Machine-learning estimates, not calculations

Calculations on a chromium interstitial next to interstitial nickel in sapphire (Al2O3) with ML-HSE06 (remark: shallow levels aren't counted) yield a (-1/-2) level measured from the valence band maximum of 7.92 eV.

With estimated HSE06, we obtain for the nearest-neighbour pair of substitutional Ca on the Si site and a vacant Si site in low quartz (SiO2) (remark: shallow levels aren't counted) a position of the +1/0 level above the VBM of 1.21 eV.